Within ML-r2SCAN with HSE06's shift, amorphous SiO<sub>2</sub>-ZrO<sub>2</sub>-B<sub>2</sub>O<sub>3</sub> (molar ratio 59.7:29.8:10.5) (remark: a learned potential made the glass; this method failed a lab check) is found to have an estimated Tauc optical gap of 5.9 eV.
Within ML-r2SCAN+rVV10, Y2Ni4Bi2Se5S5 (space group Cmc21) (remark: without LO-TO splitting) is found to have a highest Γ-point phonon frequency of 347 cm^-1.
Within ML-DD-RSH-CAM, interstitial H in LuNbO4 (space group P2/c) (remark: further charges may be stable) is found to have a charge-state transition level (0/-) referenced to the VBM of 5.1 eV.
the Au<sub>2</sub>Bi/α-Ga<sub>2</sub>O<sub>3</sub>(0001) metal-semiconductor junction was studied in ML-r2SCAN with HSE06 band edges (remark: this method failed a lab check), where its φ<sub>Bn</sub> equals 1.6 eV.
the GaP/GaAs interface on a (001) GaP substrate was studied in ML-HSE06 + SOC (remark: this method failed a lab check), where its VBM of GaP relative to GaAs equals -0.7 eV.
Lu<sub>6</sub>Mg<sub>2</sub>BaO<sub>12</sub> (space group #174) was studied in ML-r2SCAN, where its electronic dielectric permittivity ε<sub>el</sub> (r2SCAN meta-GGA) equals 4.0.
Within ML-r2SCAN, the (112) surface of GaScAg<sub>2</sub>Te<sub>4</sub> (space group #82) is found to have a surface energy per unit area of 0.3 J/m².
SbAsTe2S (space group P3m1) was studied in ML-r2SCAN+rVV10, where its effective mass of electrons equals 0.17 m0.
Within ML-r2SCAN+rVV10, Pnma GeSe(100) deposited on Pnma CaZrO<sub>3</sub>(010) (remark: this method failed a lab check) is found to have an ideal work of separation (W<sub>sep</sub>) of 0.8 J/m².
Nb<sub>3</sub>Rb<sub>2</sub> (space group #71) was studied in ML-HSE06, where its estimated band gap equals 0.0 eV.
Within ML-r2SCAN with HSE06's shift, amorphous Se<sub>84</sub>Si<sub>16</sub> (remark: a learned potential made the glass; this method failed a lab check) is found to have an estimated Tauc optical gap of 1.7 eV.
Within ML-r2SCAN, Ti<sub>4</sub>Mg<sub>3</sub>N<sub>7</sub> (space group #146) is found to have a bulk elastic modulus of 231 GPa.